Ba0.5Sr0.5TiO3/CaZrO3 heterojunction on KTaO3(001) by an ML model of a dielectric-dependent hybrid with spin–orbit coupling (remark: this method failed a lab check) => hole barrier from the first layer into the second 0.79 eV
Y0.5Bi0.5ScO3/LaScO3 heterojunction on SrZr0.75Sn0.25O3(001) by an ML model of a dielectric-dependent hybrid with spin–orbit coupling (remark: this method failed a lab check) => hole barrier from the first layer into the second 0.74 eV
PbZr0.5Ge0.5O3/KTaO3 heterojunction on LSAT(001) by an ML model of a dielectric-dependent hybrid with spin–orbit coupling (remark: this method failed a lab check) => hole barrier from the first layer into the second 1.16 eV
Ba0.5Sr0.5Zr0.25Ge0.75O3/KNbO3 heterojunction on SrTiO3(001) by an ML model of a dielectric-dependent hybrid with spin–orbit coupling (remark: this method failed a lab check) => hole barrier from the first layer into the second 0.09 eV
LaAl0.25Sc0.75O3/SrHf0.25Ti0.75O3 heterojunction on LaScO3(001) by an ML model of a dielectric-dependent hybrid with spin–orbit coupling (remark: this method failed a lab check) => hole barrier from the first layer into the second -0.17 eV
AgNbO3/SrSn0.5Ti0.5O3 on KNbO3(001) by an ML model of a dielectric-dependent hybrid with spin–orbit coupling (remark: this method failed a lab check) => hole barrier from the first layer into the second 1.08 eV
β-AlGaO3/β-Al0.5In0.25Ga1.25O3 on β-Al0.25Ga1.75O3(010) by an ML model of a dielectric-dependent hybrid with spin–orbit coupling (remark: this method failed a lab check) => hole barrier from the first layer into the second -0.11 eV
β-Al1.25In0.25Ga0.5O3/β-Al0.5Ga1.5O3 heterojunction on β-Al1.5In0.25Ga0.25O3(010) by an ML model of a dielectric-dependent hybrid with spin–orbit coupling (remark: this method failed a lab check) => hole barrier from the first layer into the second -0.21 eV